| Crystal | Functional | Mass density ρ_m [g/cc] |
|---|---|---|
| amorphous As18Si15Te49Se18 | an ML model of a learned potential | 4.6 |